Surrogate-model predictions (not first-principles results).

Calculations on Ba2Bi2BrNO4 (C2/m) with ML-r2SCAN+rVV10 yield an electron effective mass of 0.57 electron masses.